Values estimated by a neural network for possibly hypothetical materials:

## TaMoAs (tantalum molybdenum arsenide) (space group P4/nmm, #129)
ML-r2SCAN+rVV10 results
optical absorption per unit volume of a small spherical particle in water between 700 and 1350 nm: 3.87 μm²/μm³

## Ba-Ga-In compound BaGa10In (space group Pmmm, #47)
ML-r2SCAN results
optical absorption per unit volume of a small spherical particle in water between 700 and 1350 nm: 1.95 μm²/μm³

## Mg2AuAs (magnesium gold arsenide) (space group Pnma, #62)
ML-r2SCAN results
optical absorption per unit volume of a small spherical particle in water between 700 and 1350 nm: 4.63 μm²/μm³

## Ca-Cu-Ni-Rh compound CaCu5Ni6Rh2 (space group P1, #1)
ML-r2SCAN results
optical absorption per unit volume of a small spherical particle in water between 700 and 1350 nm: 3.85 μm²/μm³

## Ba2LaY6GaTe8 (space group P-3m1, #164)
ML-r2SCAN+rVV10 results
optical absorption per unit volume of a small spherical particle in water between 700 and 1350 nm: 18.6 μm²/μm³

## AuGe2P4 (space group I-42m, #121)
ML-r2SCAN results
optical absorption per unit volume of a small spherical particle in water between 700 and 1350 nm: 6.18 μm²/μm³

## Sr-Au-Ga compound SrAuGa4 (space group P21/m, #11)
ML-r2SCAN results
optical absorption per unit volume of a small spherical particle in water between 700 and 1350 nm: 3.12 μm²/μm³

## Ca2Cu3ZnGe4 (space group P-4m2)
ML-r2SCAN results
optical absorption per unit volume of a small spherical particle in water between 700 and 1350 nm: 5.97 μm²/μm³